Rough figures, taken from calculations and perturbed at random

approximate HSE06 predicts that Si substituting for C and a single N atom replacing C side by side in 4H-SiC (space group P63mc) (remark: at or just beyond a band edge in HSE06) has a ε(+2/+1) − E_V of -0.39 eV.
approximate HSE06 predicts that Hf vacancy in polar orthorhombic HfO2 (remark: the host may rearrange around v_Hf(-1); v_Hf can rearrange into a lower defect) has a thermodynamic charge transition level (-1/-2) from the valence band of 1.72 eV.
approximate HSE06 predicts that Ca on Al's site next to Ge on Al's site in wurtzite AlN has a transition level above valence band (0/-2) of 4.78 eV.
approximate HSE06 predicts that a single N atom replacing O and N on the O sublattice side by side in InGaZnO4 (space group P2/m) (an ordered alloy) has a transition level above valence band (+2/+1) of 1.96 eV.
approximate HSE06 predicts that C on O's site next to Ti on In's site in c-In2O3 (remark: the host may rearrange around C_O–Ti_In(+5); C_O–Ti_In(+5) may not be converged) has a transition level above valence band (+5/+2) of 1.93 eV.
approximate HSE06 predicts that Mg on Al's site next to N on O's site in α-Al2O3 has a transition level above valence band (0/-1) of 2.06 eV.
approximate HSE06 predicts that the Al_Si-Al_Si pair in silicon has a thermodynamic 0/-1 level above the valence band of 0.5 eV.